ML-r²SCAN with HSE06's shift gives amorphous Nb69W13Ta11Zr7 oxide (remark: a learned potential made the glass; this method failed a lab check) a predicted E_Tauc of 4.10 eV.
ML-r²SCAN with HSE06's shift gives TiO2-HfO2-BaO glass (molar ratio 78:19:3) (remark: a learned potential made the glass; this method failed a lab check) a predicted E_Tauc of 4.09 eV.
ML-r²SCAN with HSE06's shift predicts that SiO2-P2O5-Ta2O5-BaO glass (molar ratio 55.8:20.1:9.7:14.3) (remark: a learned potential made the glass; this method failed a lab check) has a predicted E_Tauc of 5.42 eV.
ML-r²SCAN with HSE06's shift predicts that S91Si9 glass (remark: a learned potential made the glass; this method failed a lab check) has a predicted E_Tauc of 2.55 eV.
ML-r²SCAN with HSE06's shift predicts that amorphous Zr52Ta42Y6 oxide (remark: a learned potential made the glass; this method failed a lab check) has a predicted E_Tauc of 4.84 eV.
ML-r²SCAN with HSE06's shift predicts that amorphous Ba52Ta48 oxide (remark: a learned potential made the glass; this method failed a lab check) has a predicted E_Tauc of 5.28 eV.
ML-r²SCAN with HSE06's shift predicts that ZrO2-Ta2O5-La2O3 glass (molar ratio 72.6:14:13.4) (remark: a learned potential made the glass; this method failed a lab check) has a predicted E_Tauc of 5.02 eV.
ML-r²SCAN with HSE06's shift predicts that amorphous Al40Mg30Hf20Ti10 oxide (remark: a learned potential made the glass; this method failed a lab check) has a predicted E_Tauc of 4.55 eV.